Estimated by a model fitted to DFT

AgScSe2(10-10) (P-3m1) covered by Gd3BiO3(20-1) (C2/m); ML-predicted r²SCAN+rVV10; work of separation (WoS) 1.48 J/m^2